Estimates, from a fitted model

# ML-estimated Debye temperature [kelvin]; ML-estimated coefficient of thermal conductivity [W/m·K]
Er3As, 219 1.38
Br4S, 116 0.98
Eu2Pt0.12Ir1.88O7, 367 5.1
Mn2OGe, 360 5.8
LaGePt3, 229 12.0
RuC2, 732 67
RbBa3MnNb3F24, 260 0.97
Mg4FeSe5 (space group Cm), 274 2.23
GdIr3, 201 11.5
Be3AlSb3, 354 11.7
Zr2Ni0.85Fe0.15, 225 6.1
K2Zr2Nb2O, 227 4.85
Sr2ZnAs2, 272 1.52
MgInAu2, 198 67
CaNi2P1.98Si0.02, 449 40.3
EuCu7Si6, 382 21.4
Pb1.7Bi0.3Pd, 155 13.8
LaCu2O4, 401 2.89
PrAs12Rh4, 338 3.52
Zr2Co0.21Fe0.79, 254 8.2
Lu2MgPd2, 206 24.3
SrGeTe3, 161 0.63
Na0.99TiO1.2N0.8 (space group R-3m), 543 4.44
Au2Se, 84.1 2.99